Surrogate-model predictions

SiC, Cl_Si bound to a nearest-neighbour Si vacancy [-1], 4H; ML-predicted r2SCAN; activation energy for migration: 5.06 eV
cubic BN, Y_B-Y_B complex; ML-estimated HSE06 (remark: shallow levels aren't counted); +2/+1 level relative to the VBM: 0.3 eV
wurtzite GaN, Ga on N's site next to Hf on Ga's site; ML-estimated HSE06; complex binding energy with E_F at mid-gap: 0.13 eV
α-quartz SiO2, one Cu atom in an interstitial position directly beside the N-on-O substitution; ML-HSE06; binding energy associated with N_O(0) + Cu_i(+2) → N_O–Cu_i(+2): 0.68 eV
silicon, N on the Si sublattice next to the Na interstitial; ML-predicted HSE06; stabilization energy of the pair in N_Si(0) + Na_i(+1) → N_Si–Na_i(+1): 0.31 eV
monoclinic HfO2, phosphorus substituting for hafnium beside iron in place of one hafnium atom; estimated HSE06; reaction energy gain for Fe_Hf(-2) + P_Hf(-3) → Fe_Hf–P_Hf(-5): -0.69 eV
monoclinic ZrO2, W on the Zr site beside substitutional Cu on the Zr sublattice; surrogate HSE06; Fermi-level-dependent binding energy at the conduction band's bottom: -0.15 eV
Hf0.5Zr0.5O2 in hafnia's polar orthorhombic form, with Hf and Zr in alternate (001) planes, Ge on the Zr sublattice as a nearest neighbour of the Be_Zr substitutional defect; ML-HSE06; E_B (neutral): 0.82 eV
quartz-type GeO2, N_O-Zn_Ge complex; estimated HSE06; defect-pair binding energy for N_O(+1) + Zn_Ge(0) → N_O–Zn_Ge(+1): 3.15 eV
diamond, N at a site normally held by C directly beside one Si atom in place of a host C atom; ML-predicted HSE06 (remark: shallow levels aren't counted); transition level for +1/0 relative to the VBM: 3.58 eV
wurtzite ZnO, S on the O site next to a C interstitial; estimated HSE06; binding energy (positive if they attract) (S_O(0) + C_i(0) → S_O–C_i(0)): 0.01 eV
germanium, Bi on Ge's site next to Zn on Ge's site; ML-HSE06; binding energy, neutral complex from neutral partners: 1.55 eV
θ-Al2O3, single Na atom replacing Al adjacent to Sb on the Al sublattice; estimated HSE06 (remark: shallow levels aren't counted); ε(+2/+1) measured down from the conduction band edge: 6.2 eV
Cu2O (space group Pn-3m), interstitial molybdenum diffusion, cuprite, charge +1; ML-r2SCAN; migration energy: 0.73 eV
zinc-blende GaAs, P_As substitution next to a hydrogen interstitial; estimated HSE06; charge-conserving binding energy for P_As(0) + H_i(+1) → P_As–H_i(+1): 0.42 eV
hexagonal La2O3, Ca-on-La substitution next to C on the O sublattice; ML-HSE06; stabilization energy of the pair in C_O(0) + Ca_La(-1) → C_O–Ca_La(-1): 0.24 eV
zinc-blende SiGe, nearest-neighbor pair of interstitial fluorine and manganese substituting for germanium, an ordered alloy; ML-predicted HSE06; energy released by the reaction Mn_Ge(0) + F_i(+1) → Mn_Ge–F_i(+1): 0.69 eV
zircon, ZrSiO4, I on O's site next to Sr on Si's site; estimated HSE06; binding energy (attraction positive) for I_O(+1) + Sr_Si(-2) → I_O–Sr_Si(-1): 1.79 eV
β-Si3N4, Mg on Si's site next to Zr on Si's site; ML-HSE06 (remark: shallow levels aren't counted); ε(+1/0) referenced to the valence band edge: 0.16 eV
wurtzite AlN, 1NN complex of the As_N substitutional defect with substitutional Sn on the Al site; ML-HSE06; pair binding energy (As_N(+1) + Sn_Al(+1) → As_N–Sn_Al(+2)): -0.42 eV
zinc-blende ZnTe, Mg at a Zn site paired with a Zr atom occupying a Zn site; ML-HSE06 (remark: shallow levels aren't counted); +2/0 thermodynamic level (from VBM): 1.28 eV
sinoite (Si2N2O), substitutional K on the Si site next to one P atom in place of a host N atom; estimated HSE06; binding energy for E_F pinned at mid-gap: 1.44 eV
BAs, Ru interstitial in the +2 charge state, zinc-blende; ML-estimated r2SCAN; rate-limiting migration barrier: 2.42 eV
anatase TiO2, interstitial P with charge -1; estimated r2SCAN; rate-limiting migration barrier: 1.48 eV